These notes report only estimates from a machine-learned model of what the named methods would give, not calculations or measurements. Some random noise has been added.

Using ML-HSE06, we find that the binding energy (separated minus paired, all defects neutral) for AlAs with interstitial Pd sitting right next to a single Mg atom replacing Al is 2.00 eV.
Question: For substitutional P on the As site with Ge substituting for B as its nearest neighbour in BAs, what is the pair stabilization energy (energy saved by combining two neutral defects into a neutral complex) in ML-HSE06? Answer: 0.84 eV.
Entry for a film of Al(111) on SrF2(110) (fluorite structure) with 2.8e14 O atoms per square centimetre at the interface (remark: not checked against measurements): ML-r2SCAN relaxed film-substrate work of separation = 0.4 J/m².
Property: trapping energy (energy released when the neutral cluster binds one more neutral interstitial); system: the defect in silicon made by adding the Co_i defect to the vacancy-centred Bi3V cluster; ML-HSE06 value: 0.9 eV.
With the ML-r2SCAN functional, the work of separation (relaxed separated slabs minus the joined interface, per unit area, with the impurity on its preferred side) for the Ru(0001)/rock salt-type NbC(001) interface after the addition of 10.0 atoms/nm² of F (remark: not checked against measurements) works out to 1.0 J/m².
With the ML-HSE06 functional, the pair binding energy (energy of the isolated neutral defects minus that of the neutral pair) for SiGe with the Co_i defect sitting right next to a single B interstitial works out to 1.9 eV.
